This document contains no calculations or measurements, only machine-learned estimates of what each named method would give. Some random noise has been added.

If ML-HSE is used for a complex of Bi on the O site and Nb at an interstitial site in rutile titanium dioxide, the resulting pairing energy (neutral pair from neutral constituents, isolated defects minus complex) is 0.0 eV.
ML-HSE | interstitial Mn adjacent to a Nb atom occupying an Al lattice site in alpha-Al2O3 (No. 167) | association energy (positive means attraction) for neutral defects | 1.92 eV
Entry for Si_Ti–Hf_Ti in rutile (titanium(IV) oxide): ML-HSE pair binding energy for neutral pair from neutral constituents (positive = bound) = about 0.2 eV.
We consider H on O's site next to interstitial Ta in cubic Y2O3 (Ia-3), for which the ML-HSE binding energy (positive means attraction) for neutral defects is 1.2 eV.
Method: ML-HSE; property: binding energy (positive if they attract) (between neutral defects); structure: the Zr-Be pair (Zr(i)–Be(Ge)) in rutile germanium(IV) oxide (#136); value: 8.9 eV.
Using ML-HSE, we find that the pairwise binding energy for an added Fe atom on top of the layer and Nb substituting for Mo in adjacent positions in the 1L MoS2 lattice (remark: all defects neutral) is about 1.63 eV.
Next is the F adatom trapped at a vacancy on the Se sublattice in 1L MoSe2, where ML-HSE puts the pair stabilization energy (energy saved by combining two neutral defects into a neutral complex) at 4.0 eV.
Applied to F on Te's site next to interstitial O in ZnTe (F-43m), ML-HSE gives the binding energy (positive if they attract) (between neutral defects) as 2.9 eV.
System: the Ta(i)-Re(Ti) associate in rutile titania (P42/mnm); functional: ML-HSE; binding energy of the complex for neutral pair from neutral constituents (positive = bound): about 2.23 eV.
The binding energy (positive if they attract) (between neutral defects) that ML-HSE assigns to an Al_Si-Ru_Si pair in 3C-SiC is 1.0 eV.
Note on Pt_i-S_i in bromellite (beryllium monoxide): pairing energy for neutral pair from neutral constituents (positive if bound) with ML-HSE is 6.1 eV.
